YPt3 deposited on AlP (001) was studied in ML-r²SCAN, where its interface energy equals 0.27 J/m². Within ML-r²SCAN, NbB deposited on α-Ga2O3 (0001) is found to have an interface energy of -0.12 J/m². Within ML-r²SCAN, ZrGe2 on O-terminated diamond(111) is found to have an interface energy of -5.14 J/m². Within ML-r²SCAN, Zr2Si deposited on AlGaN2 (000-1) is found to have an interface energy of -0.60 J/m².